A machine-learned model estimated all of the following values to approximate the stated functional; they are not calculations or measurements. Some random noise has been added.

Question: For an extra scandium atom on the monolayer directly beside an extra molybdenum atom on the monolayer in 1L MoS2, what is the pairing energy (isolated neutral defects minus neutral pair, positive if bound) in ML-predicted HSE06? Answer: 2.6 eV.
What does ML-predicted HSE06 give for the Eb for neutral defects (positive = bound) of the H-Ni pair (H_O–Ni_Ti) in rutile TiO₂? 1.61 eV.
ML-predicted HSE06 pair stabilization energy (energy saved by combining two neutral defects into a neutral complex) for a defect pair in 1L MoSe2 with the Mo vacancy next to a single ruthenium atom replacing Mo: 1.3 eV.
What does ML-predicted HSE06 give for the binding energy (positive if they attract) (between neutral defects) of the (In<sub>Ge</sub>–In<sub>Ge</sub>) defect complex in tetragonal GeO<sub>2</sub>? -0.06 eV.
With ML-predicted HSE06, the E_bind (neutral pair from neutral constituents, > 0 is attractive) for the tantalum-vacancy pair (Ta(i)–V(O)) in B4 ZnO is about 1.2 eV.
For the binding energy (neutral pair relative to its separate neutral parts, positive if bound) of the first-neighbour pair formed by the lithium adatom and an extra oxygen atom on the monolayer in 1L MoSe2, ML-predicted HSE06 yields about 1.8 eV.
The predicted binding energy for neutral pair from neutral constituents (energy released on pairing) for a vacancy of Hf next to interstitial B in HfZrO4 (Pc, an ordered alloy), using ML-predicted HSE06, is about 8.95 eV.
